Neither calculated nor measured, every value below is a machine-learned model's estimate of what the named method would find. Some random noise has been added.

Method: ML-estimated hybrid DFT (HSE06); property: neutral-interstitial binding energy; structure: the defect in diamond cubic Si (Fd-3m) made by adding a single Zr interstitial to the vacancy-dopant cluster S2V; value: about 2.9 eV.
ML-estimated DFT (r2SCAN) | interstitial Pd at the interface between sodium and silicon (110) (remark: an idealized interface) | segregation energy | about -1.20 eV
The ML-estimated DFT (r2SCAN) prediction for the segregation energy (energy change on moving the dopant from inside the semiconductor to its most stable interface site) of Cu at an interstitial site at an interface site in the niobium monoboride (relaxed from COD 1511254)/silicon (001) stack (remark: an idealized interface) is -1.68 eV.
For reference, the ML-estimated DFT (r2SCAN) dopant segregation energy for C at an interstitial site at the buried interface of Zr₃Si₂-covered germanium (111) (remark: an idealized interface) is about -3.61 eV.
The value we adopt for the ML-estimated r²SCAN+rVV10 work of separation of a film of Al₃Sc (111) on rhombohedral trifluoride-structured aluminum fluoride (011̄2) with 9.7 atoms/nm² of Cl at the interface (remark: this method failed a lab check: a work of adhesion's change between two substrates) is about 0.3 J m-2.
The ML-estimated hybrid DFT (HSE06) functional places the pair binding energy (neutral defects, energy cost of separating the pair) for Ca on In's site next to Ru on Ga's site in CuAu-I ordered InGaAs2 (P-4m2, an ordered alloy) at about 0.4 eV.
As for the complex formed by a tellurium substitutional on oxygen and a palladium substitutional on cerium in ceria (CeO2) (Fm-3m), the E_bind (neutral pair from neutral constituents, positive means attraction) with ML-estimated hybrid DFT (HSE06) comes out at about 3.64 eV.
The short answer is that the ML-estimated DFT (r2SCAN) segregation energy (minimum dopant energy over interface sites minus its energy within the semiconductor) for an interstitial C atom at the interface between Hf₄CuSi₄ (relaxed from COD 7213544) and SiGe (110) (remark: an idealized interface) is about -2.4 eV.
For a complex of the Pd adatom and O occupying one S site at nearest-neighbour separation in monolayer tungsten disulfide, the ML-estimated hybrid DFT (HSE06) binding energy (neutral pair relative to its separate neutral parts, positive if bound) is about 0.6 eV.
The table lists the ML-estimated hybrid DFT (HSE06) binding energy (positive if they attract) (between neutral defects) for a complex of chlorine on a lattice site and an interstitial hydrogen atom (Cl_Si–H_i) in diamond cubic Si as 2.23 eV.
